{"formula": "Sr5Ca3Te9S", "sg": "P2_12_12_1", "xc": "ML-r²SCAN+rVV10", "mean lattice thermal conductivity with one isotope of each element at 300 K by the Boltzmann equation in r2SCAN [W/(m K)]": 0.91}
{"formula": "Ba3Cu2Pd5O15", "sg": "P1", "xc": "ML-DFT (r2SCAN)", "mean lattice thermal conductivity with one isotope of each element at 300 K by the Boltzmann equation in r2SCAN [W/(m K)]": 5.8}
{"formula": "Nb2Ir2InSb", "sg": "I-42d", "case": "at 300 K", "xc": "ML-DFT (r2SCAN)", "isotopically pure lattice thermal conductivity [W/(m K)]": 16.1}
{"formula": "Li6USe6", "sg": "R-3m", "case": "evaluated at temperature T = 300 K", "xc": "ML-r²SCAN+rVV10", "isotopically pure lattice thermal conductivity [W/(m K)]": 3.5}
{"formula": "K2HfTe3", "sg": "P2_1/c", "xc": "ML-r²SCAN+rVV10", "mean lattice thermal conductivity with one isotope of each element at 300 K by the Boltzmann equation in r2SCAN [W/(m K)]": 0.58}
{"formula": "SrIn2F6", "sg": "C2/c", "case": "evaluated at temperature T = 300 K", "xc": "ML-DFT (r2SCAN)", "isotopically pure lattice thermal conductivity [W/(m K)]": 1.63}
{"formula": "BaO", "sg": "Fm-3m", "case": "evaluated at temperature T = 300 K", "xc": "ML-r²SCAN+rVV10", "isotopically pure lattice thermal conductivity [W/(m K)]": 4.6}
{"formula": "Hf2N2Se", "sg": "P-3m1", "case": "evaluated at temperature T = 300 K", "xc": "ML-DFT (r2SCAN)", "isotopically pure lattice thermal conductivity [W/(m K)]": 16.1}
{"formula": "Ga4SnTe7", "sg": "P222_1", "case": "evaluated at temperature T = 300 K", "xc": "ML-r²SCAN+rVV10", "isotopically pure lattice thermal conductivity [W/(m K)]": 0.88}
{"formula": "Tl2Cu2ZrS4", "sg": "C2/m", "case": "at 300 K", "xc": "ML-DFT (r2SCAN)", "isotopically pure lattice thermal conductivity [W/(m K)]": 0.85}
{"formula": "Y2MgO4", "sg": "P21/c", "case": "at 300 K", "xc": "ML-DFT (r2SCAN)", "isotopically pure lattice thermal conductivity [W/(m K)]": 2.71}
{"formula": "RhPoBr", "sg": "C2/m", "case": "evaluated at temperature T = 300 K", "xc": "ML-r²SCAN+rVV10", "isotopically pure lattice thermal conductivity [W/(m K)]": 5.3}